Wherever a method is named below, the value is a machine-learned estimate of what it would give, not a calculation or measurement. Some random noise has been added.

ML-predicted HSE06 predicts the neutral binding energy (referenced to the two isolated neutral defects, positive if pairing is favoured) for an adsorbed Ta atom immediately neighbouring Ag at a site normally held by Mo in monolayer MoSe2 to be about 4.82 eV.
We report the ML-predicted HSE06 E_b for neutral defects (positive means attraction) for Zn on Ga's site next to interstitial Al in zinc-blende GaP (F-43m) as 2.5 eV.
Entry for a pair of adjacent defects in monolayer WSe2 comprising one Te atom in place of a host Se atom and a single Mn adatom: ML-predicted HSE06 binding energy (energy released when two neutral defects form a neutral pair) = about 1.4 eV.
For vanadium at an interstitial site next to a vacant zinc site in cubic ZnS, the binding energy Eb for neutral pair from neutral constituents (> 0 is attractive) at the ML-predicted HSE06 level of theory is about 6.5 eV.
The binding energy (positive if they attract) (between neutral defects) for a vacancy of Ga next to Se on As's site in CuAu-I ordered InGaAs2 (P-4m2, an ordered alloy), according to ML-predicted HSE06, is 1.85 eV.
For the pair binding energy for neutral pair from neutral constituents (positive if bound) of the complex formed by a vanadium interstitial and a vacancy on the O sublattice in magnesium oxide (MgO) (No. 225), ML-predicted HSE06 yields 4.3 eV.
For the Se–Na complex (Se_O–Naᵢ) in ZnGaInO₄ (P2/m, alloy in an ordered configuration), ML-predicted HSE06 gives the association energy (positive if bound) for neutral pair from neutral constituents as about -0.3 eV.
Q: What is the ML-predicted HSE06 binding energy Eb (neutral pair from neutral constituents, positive = bound) for hydrogen at an interstitial site paired with sodium at an interstitial site in corundum (Al2O3)? A: about 0.5 eV.
The ML-predicted HSE06 number for the pairing energy (neutral defects, energy released on pairing) of a vacancy of Ti next to Pd on Ti's site in tetragonal SrTiO3 (I4/mcm) is about 0.4 eV.
